Learned estimates of DFT results for known or invented materials (not first-principles results).

Within ML-r²SCAN with HSE06's shift, Ge$_{41}$Sb$_{34}$S$_{25}$ glass (remark: a learned potential made the glass; this method failed a lab check) is found to have an estimated Tauc gap of 0.30 eV.
Ba$_{3}$O$_{2}$S(011) surface (space group Immm, orthorhombic) was studied in ML-RPBE, where its adsorption energy of H by RPBE equals 0.41 eV.
1L-PtS$_{2}$/NiAl(110) was studied in ML-r²SCAN+rVV10, where its unrelaxed work of separation equals 1.35 J/m².
The (010) surface of CsBa3NaHf2Se8 (space group Cc) (from the bulk band edges) was studied in ML-r²SCAN+rVV10, where its ionization potential equals 4.78 eV.